Within ML-r2SCAN+rVV10 with HSE06 band edges, Cu on Cd's site in Cu2CdSiSe4 [I-42m] (in the growth that favours it most) (remark: further charges may be stable) is found to have a formation energy with the Fermi level at midgap of 0.11 eV.

Within ML-r2SCAN with HSE06 band edges, N_O in MoV2O8 [Cm] (under the most favorable growth conditions for the defect) (remark: further charges may be stable) is found to have a formation energy with the Fermi level at midgap of 4.00 eV.

La on Ba's site in Ba2CaWO6 [I4/m] (in the growth that favours it most) was studied in ML-r2SCAN with HSE06 band edges (remark: further charges may be stable), where its formation energy with the Fermi level at midgap equals -1.03 eV.

V_Si in HfBaSi3O9 [P-6c2] (under the most favorable growth conditions for the defect) was studied in ML-r2SCAN with HSE06 band edges (remark: further charges may be stable), where its formation energy with the Fermi level at midgap equals 5.35 eV.